Machine-learning estimates, not calculations

Calculations on lanthanum chromite (100) (Pnma) deposited on zinc sulfide (110) (F-43m) with surrogate r²SCAN+rVV10 yield a W_sep of 1.4 J/m².

Calculations on yttrium dodecaboride (110) (Fm-3m) deposited on TiRe (110) (Pm-3m) with surrogate r²SCAN+rVV10 yield a W_sep of 5.6 J/m².